{"formula": "ZnAuPb", "sg": "I4/mmm", "case": "Au and Zn on each other's sites, charge: 0", "xc": "ML-r²SCAN", "formation energy of a close antisite pair [eV]": 0.43}
{"formula": "MgSiP2", "sg": "I-42d, tetragonal", "xc": "ML-r²SCAN", "remark": "without LO-TO splitting", "top zone-centre optical mode [1/cm]": 482}
{"formula": "NaBr2Cl5(010) surface", "sg": "P-1, triclinic", "xc": "ML-r2SCAN+rVV10", "surface energy [J/m2]": 0.15}
{"formula": "glassy titanium-arsenic (94 at.% Ti and 6 at.% As)", "xc": "ML-r2SCAN+rVV10", "remark": "a learned potential made the glass", "energy of formation ΔE_f [eV per atom]": -0.06}
{"formula": "hafnium diselenide monolayer in contact with platinum (100)", "xc": "ML-r2SCAN+rVV10 with HSE06 band edges", "remark": "this method failed a lab check", "Schottky barrier height for electrons [eV]": 0.49}
{"formula": "silicon-arsenic-selenium glass (30 at.% Si, 46 at.% As and 24 at.% Se)", "xc": "ML-r2SCAN+D3", "remark": "a learned potential made the glass", "per-atom formation energy [eV per atom]": -0.11}
{"formula": "BiLaO2Se", "sg": "Cmcm, orthorhombic", "xc": "ML-HSE", "estimated band gap [eV]": 2.87}
{"formula": "α-In2Se3 monolayer (octahedral indium down) in contact with tin (100)", "xc": "ML-r2SCAN+rVV10 with HSE06 band edges", "remark": "this method failed a lab check", "Schottky barrier height for electrons [eV]": -0.46}